Estimates from a network trained on simulations for real and hypothetical materials.

Crystal & Space group & Functional & Phonon band center [cm^-1] \\
\hline
Nb7Ir3 & P63mc & ML-r²SCAN & 155 \\
rhombohedral Cr$_2$(SF$_4$)$_3$ & No. 148 & ML-r2SCAN+U & 327 \\
orthorhombic Cr$_5$Rh$_6$Pd & No. 71 & ML-r²SCAN & 178 \\
tetragonal DyMgTa & No. 139 & ML-r²SCAN & 134 \\
monoclinic Li$_4$HfGeO$_6$ & No. 5 & ML-r2SCAN+rVV10 & 372 \\
BiSc2Se4 & P4/nnc & ML-r2SCAN+rVV10 & 144 \\
rhombohedral MnMo$_4$(TaO$_4$)$_6$ & No. 148 & ML-r2SCAN+U & 374 \\
Ba2AlO4 & I4/mmm & ML-r²SCAN & 271 \\